The following values are all machine-learning estimates of the named functional's results, rather than calculations or measurements. Some random noise has been added.

If you need the interfacial dopant segregation energy for an extra B atom between lattice sites at the boundary between silicon(100) and a film of HfZn₂ (remark: an idealized interface), ML-r²SCAN gives -3.43 eV.
[ML-r²SCAN] The interfacial segregation energy (energy at the preferred interface site, taking the semiconductor interior as zero) for interstitial C located at the SiGe(100)/Pd₂Ge boundary (remark: an idealized interface) is about -1.4 eV.
For a system consisting of interstitial Ru sitting between the CuZn film and the silicon(111) surface (remark: an idealized interface), the ML-r²SCAN dopant segregation energy (positive if the dopant prefers the semiconductor interior to every interface site) is -1.5 eV.
The ML-r²SCAN result for the bulk-to-interface segregation energy of a single Pd interstitial sitting between the copper diselenide film and the silicon(100) surface (remark: an idealized interface) is about -0.7 eV.
The value we adopt for the ML-r²SCAN segregation energy (minimum dopant energy over interface sites minus its energy within the semiconductor) of Nb at an interstitial site placed at the Cr₃Ga-on-silicon(100) interface (remark: an idealized interface) is -2.9 eV.
Note that the ML-r²SCAN interface segregation energy (referenced to the dopant inside the semiconductor, negative if the best interface site attracts it) for Co at an interstitial site at the germanium(111) face beneath a layer of cobalt monosilicide (remark: an idealized interface) is -2.7 eV.
ML-r²SCAN | the C-on-Si substitution at the interface of iridium monosilicide on silicon(110) (remark: an idealized interface) | best-site segregation energy | -0.2 eV
For an interface between chromium (bcc) and germanium(111) containing an interstitial Co atom (remark: an idealized interface), we find the ML-r²SCAN best-site segregation energy to be -1.83 eV.
ML-r²SCAN puts the interface segregation energy for one Co atom in an interstitial position at the interface of silicon(110) with an overlayer of Ti₂Cu₃ (remark: an idealized interface) at about -2.23 eV.
The ML-r²SCAN data give the minimum segregation energy (interface minus semiconductor interior, at the most favourable site) for N at an interstitial site at an interface site in the palladium monogermanide (MnP type)/silicon(111) stack (remark: an idealized interface) as -1.2 eV.
